Machine-learning estimates, not calculations

Crystal; Case; Functional; Binding energy of the neutral pair [eV]
germanium; single Bi atom replacing Ge next to one O atom in an interstitial position; ML-predicted HSE06; 0.01